Estimates, from a fitted model

For each compound: ML-estimated forbidden gap [electronvolts]; ML-estimated highest zone-center phonon frequency [meV]; ML-estimated volume per atom [Å³]
In18.7Bi7.3S38: 1.52 43.0 23.3
In4Se3Te: 1.07 26.8 29.6
AlAs0.6Sb0.4: 1.69 45.5 25.1
Co₀.₀₈Ni₀.₉₂S: 0.49 45.6 14.17
ZnSb₂Te₆: 0.45 22.0 30.9
Sn₂Pr₂As₂S₁₁: 1.86 48.6 23.9
Cs2Sn0.9Te0.1Cl6: 3.87 38.7 31.1
YSi₃P₅: 1.21 65.4 19.67
Zn₂ZrK₄Te₆: 1.78 28.7 35.3
La₀.₉₈Sm₀.₀₂CuTeS: 1.22 33.1 23.4
BTeHI₂: 2.43 261 29.5
MgSi₀.₈₅Ge₀.₁₅As₂ (space group I4̄2d, tetragonal): 1.82 51.0 23.3
In₁.₆₂Co₃Sn₀.₃₈S₂: 0.43 50.9 15.84
ZrH6C6Se3N4 (space group P21/c): 2.61 388 14.80
GaSe0.98S0.02: 2.12 39.6 24.2
CoTaO₃: 2.68 96.0 10.93
Ga₁.₆₅Cu₀.₃₅S₂.₆: 2.57 49.2 20.4
VRbSe₂O₇: 2.71 119 15.53
Sr₀.₉₄Ba₀.₀₆CrF₅: 4.13 76.2 13.56
BeBaO₂ (space group P6₃mc, hexagonal): 5.62 114 13.96
PScSe4 (space group P-1): 1.54 62.0 25.2
AlLi₃K₂Ge₂P₄: 1.69 59.1 20.9
BiK₄Se₇F₃: 1.42 44.3 26.3
ZrAg6Fe3Si3Se14: 1.39 54.1 23.2